Surrogate-model predictions

* 4H-SiC (#186), ($\mathrm{Ba_{Si}}$–$\mathrm{O_{Si}}$) defect complex: ML-hybrid DFT (HSE06) binding energy (positive if they attract) (between neutral defects) 2.74 eV
* cubic CeO2, C on O's site next to Ge on Ce's site: surrogate hybrid DFT (HSE06) binding energy (positive if they attract) (C_O(-2) + Ge_Ce(0) → C_O–Ge_Ce(-2)) 1.41 eV
* beta-Si$_3$N$_4$, ($\mathrm{C_{Si}}$–$\mathrm{Zr_{Si}}$) defect complex: surrogate hybrid DFT (HSE06) binding energy (positive if they attract) (C_Si(-2) + Zr_Si(0) → C_Si–Zr_Si(-2)) 1.83 eV
* GaN, ($\mathrm{As_{Ga}}$–$\mathrm{Cl_{N}}$) defect complex: surrogate hybrid DFT (HSE06) binding energy (positive if they attract) (As_Ga(0) + Cl_N(+2) → As_Ga–Cl_N(+2)) 0.9 eV
* β-Ga$_2$O$_3$, ($\mathrm{Re_{Ga}}$–$\mathrm{S_{O}}$) defect complex: ML-estimated hybrid DFT (HSE06) binding energy (positive if they attract) (Re_Ga(+2) + S_O(+2) → Re_Ga–S_O(+4)) -0.81 eV
* bixbyite In2O3 (Ia-3), vacancy of In next to interstitial Li: ML-hybrid DFT (HSE06) binding energy (positive if they attract) (Fermi level at the host's own trapped hole's level) 0.11 eV
* Si, ($\mathrm{Au_{Si}}$–$\mathrm{N_{i}}$) defect complex: ML-hybrid DFT (HSE06) binding energy (positive if they attract) (Au_Si(-1) + N_i(0) → Au_Si–N_i(-1)) 1.41 eV
* sinoite (Si$_2$N$_2$O), ($\mathrm{Li_{i}}$–$\mathrm{Mn_{i}}$) defect complex: surrogate hybrid DFT (HSE06) binding energy (positive if they attract) (between neutral defects) 1.97 eV
* alpha-quartz SiO$_2$ (#154), ($\mathrm{C_{Si}}$–$\mathrm{Sr_{Si}}$) defect complex: ML-estimated hybrid DFT (HSE06) binding energy (positive if they attract) (C_Si(0) + Sr_Si(0) → C_Si–Sr_Si(0)) 1.93 eV
* polar orthorhombic HfO$_2$ (#29), ($\mathrm{La_{Hf}}$–$\mathrm{v_{Hf}}$) defect complex: ML-hybrid DFT (HSE06) binding energy (positive if they attract) (La_Hf(-1) + v_Hf(0) → La_Hf–v_Hf(-1)) 0.91 eV
* MgO (Fm-3m), La on Mg's site next to Sn on Mg's site: surrogate hybrid DFT (HSE06) binding energy (positive if they attract) (Fermi level at the valence band's top) -0.81 eV
* GaAs, ($\mathrm{Ta_{Ga}}$–$\mathrm{Te_{As}}$) defect complex: ML-predicted hybrid DFT (HSE06) binding energy (positive if they attract) (between neutral defects) 0.31 eV
* corundum (Al$_2$O$_3$), ($\mathrm{Hf_{Al}}$–$\mathrm{Be_{i}}$) defect complex: surrogate hybrid DFT (HSE06) binding energy (positive if they attract) (Hf_Al(0) + Be_i(0) → Hf_Al–Be_i(0)) 1.51 eV
* GaP, ($\mathrm{B_{Ga}}$–$\mathrm{Li_{i}}$) defect complex: ML-hybrid DFT (HSE06) binding energy (positive if they attract) (Fermi level at the conduction band's bottom) -0.01 eV
* wurtzite AlN (P63mc), Se on N's site next to interstitial O: ML-hybrid DFT (HSE06) binding energy (positive if they attract) (Se_N(+1) + O_i(+1) → Se_N–O_i(+2)) 0.33 eV
* A-La$_2$O$_3$, ($\mathrm{Fe_{La}}$–$\mathrm{P_{La}}$) defect complex: ML-estimated hybrid DFT (HSE06) binding energy (positive if they attract) (Fe_La(-1) + P_La(+2) → Fe_La–P_La(+1)) 0.71 eV